# Values estimated by a neural network (not calculations)

When NbFeTe$_4$ (2L) is calculated with ML-r²SCAN+rVV10 (remark: this method failed a lab check), the work of separation is 0.365 J/m2.

When SnGeSe$_3$ (2L) is calculated with ML-r²SCAN+rVV10 (remark: this method failed a lab check), the work of separation is 0.291 J/m2.

We ran ML-r²SCAN+rVV10 on FeI$_2$ (2L) (remark: this method failed a lab check) and found that its work of separation is 0.216 J/m2.

We ran ML-r²SCAN+rVV10 on bilayer Au2Se3O10 (remark: this method failed a lab check) and found that its work of separation is 0.396 J/m2.

We ran ML-r²SCAN+rVV10 on bilayer BiAsSe4 (remark: this method failed a lab check) and found that its work of separation is 0.270 J/m2.

When Hf$_2$PSe$_2$ (2L) is calculated with ML-r²SCAN+rVV10 (remark: this method failed a lab check), the work of separation is 0.340 J/m2.

When PdTeS (2L) is calculated with ML-r²SCAN+rVV10 (remark: this method failed a lab check), the work of separation is 0.546 J/m2.

We ran ML-r²SCAN+rVV10 on bilayer PdS2 (group 160) (remark: this method failed a lab check) and found that its work of separation is 0.400 J/m2.

When TaTe$_2$Cl$_2$ (2L) is calculated with ML-r²SCAN+rVV10 (remark: this method failed a lab check), the work of separation is 0.250 J/m2.

When CdC$_4$As$_2$H$_4$Cl$_2$ (2L) is calculated with ML-r²SCAN+rVV10 (remark: this method failed a lab check), the work of separation is 0.273 J/m2.

When bilayer LaGePd is calculated with ML-r²SCAN+rVV10 (remark: this method failed a lab check), the work of separation is 0.395 J/m2.

When SnSe (2L) is calculated with ML-r²SCAN+rVV10 (remark: this method failed a lab check), the work of separation is 0.494 J/m2.

We ran ML-r²SCAN+rVV10 on Li$_2$IF(Na$_2$O) (2L) (remark: this method failed a lab check) and found that its work of separation is 0.305 J/m2.

When NbBi$_2$Te$_2$S$_2$ (2L) is calculated with ML-r²SCAN+rVV10 (remark: this method failed a lab check), the work of separation is 0.326 J/m2.

When MgCl$_2$ (2L) is calculated with ML-r²SCAN+rVV10 (remark: this method failed a lab check), the work of separation is 0.168 J/m2.

When bilayer Sr3Fe2O5Br2 is calculated with ML-r²SCAN+rVV10 (remark: this method failed a lab check), the work of separation is 0.317 J/m2.

When AgCSeO$_3$F$_3$ (2L) is calculated with ML-r²SCAN+rVV10 (remark: this method failed a lab check), the work of separation is 0.191 J/m2.

When Li$_2$SO$_3$ (2L) is calculated with ML-r²SCAN+rVV10 (remark: this method failed a lab check), the work of separation is 0.253 J/m2.

We ran ML-r²SCAN+rVV10 on TaI$_2$Se$_2$ (2L) (remark: this method failed a lab check) and found that its work of separation is 0.245 J/m2.

When Ta$_2$PdTe$_6$ (2L) is calculated with ML-r²SCAN+rVV10 (remark: this method failed a lab check), the work of separation is 0.352 J/m2.

We ran ML-r²SCAN+rVV10 on Fe$_2$SbTe$_2$ (2L) (remark: this method failed a lab check) and found that its work of separation is 0.382 J/m2.

When Ni(OH)$_2$ (2L) is calculated with ML-r²SCAN+rVV10 (remark: this method failed a lab check), the work of separation is 0.643 J/m2.

We ran ML-r²SCAN+rVV10 on SiP$_2$Se$_6$ (2L) (remark: this method failed a lab check) and found that its work of separation is 0.267 J/m2.

When PtRuS$_4$ (2L) is calculated with ML-r²SCAN+rVV10 (remark: this method failed a lab check), the work of separation is 0.419 J/m2.